ML estimates for possibly hypothetical materials:

Crystal; Functional; Remark; Work of separation [J/m^2]
cubic ZrN(100) on top of cubic Li2AgSb(110); ML-r2SCAN+rVV10; this method failed a lab check; 1.17